Machine-learning estimates, not calculations

ML-estimated r²SCAN run on BeO (space group P6₃mc), diffusion of the Sr(Be)-V(Be) complex, wurtzite, 2- charge state finished: migration barrier = 2.42 eV
surrogate HSE06 run on hafnon (HfSiO₄), barium substituting for hafnium paired with magnesium substituting for silicon finished: pair binding energy for Ba(Hf)¹⁻ + Mg(Si)¹⁻ → (Ba(Hf)–Mg(Si))²⁻ (energy cost of separating the pair) = 0.91 eV
estimated HSE06 run on h-BN (space group P6₃/mmc), calcium substituting for boron paired with a fluorine interstitial defect finished: pair binding energy for neutral pair from neutral constituents (energy cost of separating the pair) = 3.38 eV
ML-HSE06 run on β-Ga2O3 (space group C2/m), Sr on Ga's site next to interstitial H (remark: shallow levels aren't counted) finished: E(1+/0) - E_VBM = 0.61 eV